A fitted model's guesses.

When GaAs0.875P0.125/In0.875Al0.125As on InP(001) is calculated with ML-HSE06 + SOC (remark: this method failed a lab check), the valence band discontinuity ΔEv (positive if higher in GaAs0.875P0.125) is 0.1 eV. We ran ML-r2SCAN+rVV10 on monolayer PtS2 on Al(110) and found that its unrelaxed work of adhesion is 1.0 J m⁻². We ran ML-HSE06 on a learned potential's paths on interstitial zinc diffusion in ZnWSiN4 (#146) (ion charge: 3, path: the easiest) and found that its migration barrier is 0.7 eV. We ran ML-HSE06 + SOC on In0.25Al0.1875Ga0.5625As/AlGaSb (87.5% Al) on GaAs(001) (remark: this method failed a lab check) and found that its valence band discontinuity ΔEv (positive if higher in In0.25Al0.1875Ga0.5625As) is -0.8 eV. We ran ML-vdW-DF-cx on Cs4Ge3Te3Se2 (#63) and found that its estimated band-gap energy is 1.0 eV. When SrMnN2 (#14) is calculated with ML-DFT-r2SCAN, the effective mass of a hole (m*h) is 2.1 mₑ. When strontium diffusion via vacancies in Sr3Sn2O7 (#139) (ion charge: 2, path: the easiest) is calculated with ML-HSE06 on a learned potential's paths, the migration barrier is 1.5 eV. When La0.5Bi0.5Al0.25Sc0.75O3/NaTaO3 on Ba0.5Pb0.5TiO3(001) is calculated with an ML model of a dielectric-dependent hybrid + SOC (remark: this method failed a lab check), the conduction band discontinuity ΔEc (positive if higher in NaTaO3) is -0.4 eV. When Ca12MnV7O32 (#1) is calculated with ML-DFT-r2SCAN, the electronic contribution to the dielectric constant is 3.7. We ran ML-r2SCAN+rVV10 on SiO2(100) (P41212) on a LaOS(110) substrate (remark: this method failed a lab check) and found that its W_sep is 2.1 J m⁻². When ZnFe2IrO6 (#148) is calculated with ML-r2SCAN+U, the heat of formation is -1.4 eV per atom. We ran ML-r2SCAN+rVV10 with HSE06 band edges on TiW(110) [bcc (110)] on AlSb(100) (remark: this method failed a lab check) and found that its electron injection barrier is 1.1 eV. When Hg3TeSe2 (#5) is calculated with ML-DFT-r2SCAN, the effective mass of a hole (m*h) is 0.7 mₑ. When a film of trigonal La2O3(0001) on RbCl(100) is calculated with ML-r2SCAN+rVV10 with HSE06 band edges, the valence band discontinuity ΔEv (positive if higher in La2O3) is 1.4 eV. When Cs2Ga8Mo2Pb2O21 (#31) is calculated with ML-DFT-r2SCAN, the electron effective mass is 7 mₑ. We ran ML-DFT-HSE06 on GaV3O9 (P21/m) and found that its heat of formation is -2.2 eV per atom.